Values estimated by a neural network.

Calculations on a neutral Al vacancy in BaCd3(AlO3)2F2 (P-3) (Al-rich) with ML-r2SCAN meta-GGA yield a formation energy of 12.3 eV.
Calculations on a neutral N monovacancy in UTi₂N₂ (R3̄m) (N-rich) with ML-r2SCAN meta-GGA yield a formation energy of 4.4 eV.